Neither calculated nor measured, every value below is a machine-learned model's estimate of what the named method would find. Some random noise has been added.

Applied to Pt(111) deposited over F impurities at 1.2e15 cm⁻² on CaF2(111) (fluorite structure) (remark: not checked against measurements), ML-r2SCAN gives the work of adhesion (energy per area to part the interface into relaxed surfaces, leaving the impurity where the energy is lower) as 0.0 J/m2.
As for an extra Ta atom between lattice sites paired with an extra H atom between lattice sites at nearest-neighbour distance in ZnS (F-43m) (remark: all defects neutral), the binding energy with ML-HSE06 comes out at 2.73 eV.
Q: What is the ML-r2SCAN energy of segregation (dopant at the optimal interface site minus dopant in the semiconductor) for the Au_i defect at the boundary between Si(110) and a film of Au (remark: an idealized interface)? A: about -2.4 eV.
Applied to interstitial Nb at the PtSn/Si(110) interface (remark: an idealized interface), ML-r2SCAN gives the segregation energy per atom (most stable interface position minus a position inside the semiconductor) as -1.3 eV.
For the BeSeV complex in Ge, ML-HSE06 gives the total complex binding energy (summed formation energies of the neutral constituents minus that of the neutral cluster) as 3.5 eV.
With the ML-r2SCAN functional, the interface segregation energy for substitutional Ga at the interface of Ni3Ge on Si(111) (remark: an idealized interface) works out to -0.5 eV.
